Estimates, from a fitted model

For each compound: ML-estimated Debye temperature [kelvin]; ML-estimated energy of formation [eV/atom]
Al6ZnCr2S13 416 -1.2
TiMn0.47B2Ir2.53 394 -0.65
Ta2SnC 297 -0.45
Tl4Pd3Au8 144 -0.15
Mg3In4Ir4 247 -0.36
Al3CaSi 418 -0.29
In2NiTePd2 204 -0.43
Cu0.92Se2.8Ni2.07S1.2 266 -0.34
Ca2Mn3As2S2 283 -1.2
Ba0.39Sr0.61Pb3 130 -0.44
Ho3Se2 230 -1.6
Ca2FeH6 585 -0.57
V2Se3 289 -0.9
GdPdAs 250 -1.2
LaBe2Pd2 246 -0.55
Ta0.96Zr0.04V 275 -0.07
Eu8W4I9N7 179 -1.2
LaAg(SO4)2 (#2) 328 -2.0
Ru0.8Co0.2B2 695 -0.29
Y2ErH9 480 -0.63
Sr2CuTe0.55W0.45O6 396 -2.3
YbAsPt 207 -1.2
Co9S7.9Te0.1 432 -0.51
EuAg2PbSe2S2 (#154) 161 -0.8
Cs6BaMg2Al2As6 164 -0.79
LuSc2 248 -0.13
Pd3Zn2 320 -0.52
BaSi3Ni 417 -0.44
Nb0.8CoN0.2Sb0.8 375 -0.41
TmTiB 373 -0.51
Cd0.5Bi0.5 119 0.01
HgPdS 169 -0.29